Surrogate-model predictions

{"formula": "monoclinic HfO2", "sg": "P2_1/c", "case": "lanthanum–fluorine complex (LaHf–FO)", "xc": "ML-estimated HSE", "binding energy for F(O)⁻¹ + La(Hf)⁻¹ → (F(O)–La(Hf))⁻² (positive = bound) [eV]": 0.54}